Estimates, from a fitted model

ML-estimated band gap energy [eV]:
Ce₃PS₅Br₂: 2.43
BiCuO₂: 1.75
ZnSn₀.₀₂Ge₀.₉₈As₂: 1.11
InAg₁.₇₅Sb₁.₄₃₇₅P₄.₃₁₂₅S₁₁: 2.07
VLi₃Se₄: 1.77
BrH₄H₂PO₄: 6.11
Li₂Na₃Br₅: 6.94
orthorhombic Zn₃K₂Si₂O₈ (Aea2): 5.07
Pd₂LiO₄: 1.07
GaAlS₃: 3.40
Ti₃Ho₂BaO₁₀: 3.34
HgTe6P6Se3S: 1.25
NbGdSm₂O₇: 3.96
LaOsS2O0.3F0.7: 1.07
BaZr₀.₀₄Ru₀.₉₆O₃: 0.30
In0.2Ga0.8P: 2.24
Ni2Tl2O5: 1.41
ScNi0.6Pd0.4Bi: 0.06
CuSbPbS0.64Se2.36: 0.92
Zn2P0.75Ta0.25N3: 3.36
LiNdS2: 2.97
FeGa1.86Al1.14: 0.32
NaYOs3O8 (R-3): 0.22
Sc₀.₉₅Gd₀.₀₅NiSb: 0.26
Cu1.85Zn0.66Cd0.4048Be0.0352SiS4.1: 2.76
Ag₂TlNdTe₃: 0.80
Cd₀.₉Mg₀.₁Te: 1.71
AgCoS₂: 0.99
PbCl₁.₆F₀.₄: 4.45
S₀.₇₈Hg₀.₂₂: 2.22
PbCs₂Br₄: 3.19
rhombohedral Ga₀.₁₆Al₁.₈₄O₃ (R3̄c): 8.36